| Crystal | Space group | Case | Theory | Remark | Result |
|---|---|---|---|---|---|
| Ta6V2Zn2Ge4Ir | No. 155 | - | ML-r2SCAN meta-GGA | - | sunlight absorbed by an opaque piece 43.8 % |
| BaAl(BO3)F2 | P-62c | Ti on Al's site, in the growth that favours it most | ML-r²SCAN with HSE06 band edges | further charges may be stable | formation energy with Fermi level at valence band top (charge 0) 0.91 eV |
| CaIn2O4 | Fd-3m | - | ML-r2SCAN meta-GGA | - | universal anisotropy index 1.30 |
| a-Ta0.66Si0.34ON0.887 | - | - | ML-r²SCAN+rVV10 | a learned potential made the glass | mean coordination of the cations 4.88 |
| Ca3Cu2In4 | No. 12 | - | ML-r2SCAN meta-GGA | - | reflectance (450 nm) 52.2 % |
| WIn2 | No. 180 | neutral W vacancy (V(W)), tungsten chemical potential at its upper limit | ML-r2SCAN meta-GGA | - | change of net moment 0.02 μB |
| La2ScGaO6 | P21/c | - | ML-r²SCAN shifted to the HSE06 gap | - | refractive index at 589 nm 2.07 |
| SrMgPt3SeO13 | No. 63 | - | ML-r²SCAN shifted to the HSE06 gap | - | Abbe number 12.2 |